Estimates for ideal, clean interfaces

P-1 Bi4O7(010) on Fm-3m Li2S(111) was studied in ML-estimated r2SCAN+rVV10, where its interfacial work of separation equals 0.9 J/m^2.